Compound  Theory  Specific interfacial energy [J/m²]
Hf₃Si₂/SiGe (100)  ML-DFT (r2SCAN)  1.02
IrSi/ZnS (110)  ML-DFT (r2SCAN)  1.74
PdCu₃/H-terminated diamond (111)  ML-DFT (r2SCAN)  0.38
ScCo/Si (110)  ML-DFT (r2SCAN)  -0.17
ScCu/InGaAs₂ (001)  ML-DFT (r2SCAN)  -1.04
TaCr₂/GaN (101̄0)  ML-DFT (r2SCAN)  1.55
Cr₃Ga/CdZnTe₂ (110)  ML-DFT (r2SCAN)  1.71
RhAs on SiGe(110)  ML-DFT (r2SCAN)  0.28
SrSi/GaN (101̄0)  ML-DFT (r2SCAN)  0.77
ScCu on Ga2AsP(001)  ML-DFT (r2SCAN)  -1.09
Pd₃B/BAs (001)  ML-DFT (r2SCAN)  0.61
Rh/ZnS (001)  ML-DFT (r2SCAN)  1.27